# Neural-network predictions

With ML-r2SCAN, we obtain for KSrPO3 (space group P213) (temperature: 300) a mean lattice thermal conductivity with one isotope of each element at 300 K by the Boltzmann equation in r2SCAN of 0.7 W/(m K).

With ML-r2SCAN, we obtain for the Sc4NiB14 (2 0 1) surface (space group P4/mnc, no. 128) a work function of 4.2 eV.

With ML-r2SCAN+rVV10 with HSE06 band edges, we obtain for R-3m Sb(0001) on Fm-3m CaF2(111), fit 2 (remark: this method failed a lab check) an electron barrier of 4.0 eV.

With ML-PBEsol, we obtain for Pt2MnSi (space group Fm-3m, no. 225) a resistivity at 300 K of 30 μΩ cm.

Calculations on a-Al0.18Si0.56Te0.08S0.18 with ML-r2SCAN+rVV10 (remark: a learned potential made the glass) yield a formation energy of -0.3 eV/atom.

With ML-r2SCAN, we obtain for Ga2NiSi (space group R3m) a shear modulus of 41 GPa.

Calculations on the HfGeO4(001)/InGaN2(110) [wurtzite (10-10)] heterojunction with ML-r2SCAN+rVV10 with HSE06 band edges yield a valence offset (film less substrate) of -2.4 eV.

Calculations on the crystalline MoMg/a-ZrO2 interface with ML-r2SCAN (remark: a learned potential made the glass; this method failed a lab check) yield an effective work function of 3.6 eV.

With ML-r2SCAN, we obtain for a-SiTaOxNy (Si:Ta = 55:45, O:N = 57:43) (remark: a learned potential made the glass) a static dielectric constant of 12.

With ML-r2SCAN, we obtain for the (113) surface of Zn3FeSi3 (space group Cmcm) a surface energy of 1.0 J/m².

With ML-r2SCAN+rVV10, we obtain for W(110) on N-ended Ta2N(−12−11) (ε-Fe2N structure) (remark: this method failed a lab check) a work of separation of 4.4 J/m².

With ML-r2SCAN+U, we obtain for Nb7Sb(P2O7)8 (space group P-1, no. 2) a bulk modulus of 50 GPa.

With ML-r2SCAN, we obtain for LaAg3F6 (space group P21/c, no. 14) a hole mass of 9 m_e.

Calculations on YC3N5 (space group P1, no. 1) with ML-HSE06 yield an estimated band gap of 2.4 eV.

With ML-r2SCAN, we obtain for Rb2NbO3 (space group C2/m, no. 12) a shear modulus of 23 GPa.

Calculations on the Mg8Si3Pt2O18 (0 1 5) surface (space group Immm, no. 71) with ML-r2SCAN yield an ionization potential of 5.4 eV.